Neural-network predictions

According to ML-HSE06 hybrid DFT, Ga3SmRb3B12S12I (space group P6322, No. 182) (remark: 4f levels left out) has a bandgap calculated with spin–orbit coupling (SOC) of 3.43 eV.
At the ML-r2SCAN meta-GGA level, AlLiB6 (space group Cmce, No. 64) shows a Froehlich coupling parameter of the electron polaron of 0.70.